Machine-learning estimates, not calculations

We ran surrogate r2SCAN meta-GGA on migration of the sulfur interstitial in diamond-cubic C (Fd-3m) (charge state +2) and found that its migration barrier is 2.46 eV.